ML-r2SCAN gives amorphous La0.95Sc0.05O1.15N0.24 (remark: a learned potential made the glass) a static k value of 27. ML-r2SCAN gives EuCN2 (#62) a shear elastic modulus of 24 GPa. ML-HSE06+SOC gives the GaAs1−xSbx (x = 0.8125)/GaAs1−xSbx (x = 0.125) interface, strained to InP (001) (remark: this method failed a lab check) a VBO (first layer − the second layer) of 0.4 eV. ML-BEEF-vdW, on RPBE's structures gives the (010) BaAuAl surface (#71) a S adsorption energy (BEEF-vdW) of -2.5 eV.